Estimated by a model fitted to DFT

1. tetragonal MoO$_2$ (100)/Au (110) interface: ML-r2SCAN+rVV10 separation work 0.71 J/m2
2. Im-3m Ir3Ge7(110) on I4/mcm Mo5Si3(101): ML-r2SCAN+rVV10 separation work 3.24 J/m2
3. Fe (110)/ScTe (10$\bar{1}$0) interface: ML-r2SCAN+rVV10 separation work 1.49 J/m2
4. RuAl (110)–ZrO2-terminated cubic perovskite-structured BaZrO$_3$ (001) interface: ML-r2SCAN+rVV10 (remark: this method failed a lab check: a work of adhesion's change between two substrates) ideal work of separation (W$_{sep}$) 1.51 J/m2